Output of a DFT surrogate for known or invented materials (not calculations):

crystal; space group; system; method; remark; total magnetic moment change ΔM [μB]
As₂Mg₃O₈; P1̄, triclinic; neutral missing As atom (VAs), arsenic chemical potential at its upper limit; ML-DFT (r2SCAN); -; 1.0
CoSi₄Ti₅Zn₂; Fdd2, orthorhombic; neutral missing Si atom (VSi), silicon chemical potential at its upper limit; ML-DFT (r2SCAN); -; 0.0
Ti₂Zn₃; Cmce, orthorhombic; neutral missing Zn atom (VZn), zinc chemical potential at its upper limit; ML-DFT (r2SCAN); -; 0.1
BaBiCuSe₃; P2₁/m, monoclinic; neutral missing Ba atom (VBa), barium chemical potential at its upper limit; ML-r²SCAN+rVV10; -; 0.0
B₃Mo₇; P6₃mc, hexagonal; neutral missing B atom (VB), boron chemical potential at its upper limit; ML-DFT (r2SCAN); -; 0.0
O₄PrV; I4₁/amd, tetragonal; neutral missing vanadium atom (Va_V), vanadium chemical potential at its upper limit; ML-DFT (r2SCAN); 4f moments left out; 1.0
CaF₇P; P1̄, triclinic; neutral missing F atom (VF), fluorine chemical potential at its upper limit; ML-DFT (r2SCAN); -; 1.0
Ca₃Ga₂Hf₃O₁₂; Ia3̄d, cubic; neutral missing O atom (VO), oxygen chemical potential at its upper limit; ML-DFT (r2SCAN); -; 0.0
BiFO; P2₁/c, monoclinic; neutral missing Bi atom (VBi), bismuth chemical potential at its upper limit; ML-DFT (r2SCAN); -; 1.0
MoZr2ZnAl2; P4mm; neutral Zn vacancy, Zn-rich; ML-DFT (r2SCAN); -; 0.0
PTeTi; Immm, orthorhombic; neutral missing Ti atom (VTi), titanium chemical potential at its upper limit; ML-DFT (r2SCAN); -; 0.0
Au₄Rh; Cmce, orthorhombic; neutral missing Rh atom (VRh), rhodium chemical potential at its upper limit; ML-r²SCAN+rVV10; -; 0.0
GaGeO₃; Pnma, orthorhombic; neutral missing Ge atom (VGe), germanium chemical potential at its upper limit; ML-DFT (r2SCAN); -; 0.0
Ru₄Sc₃Tl₁₂; Cmce, orthorhombic; neutral missing Ru atom (VRu), ruthenium chemical potential at its upper limit; ML-DFT (r2SCAN); -; 0.0
Ca₂CoNbO₆; P2₁/m, monoclinic; neutral missing Co atom (VCo), cobalt chemical potential at its upper limit; ML-r²SCAN+U; -; 2.3
MnTi₅; Cmmm, orthorhombic; neutral missing Mn atom (VMn), manganese chemical potential at its upper limit; ML-DFT (r2SCAN); -; 0.2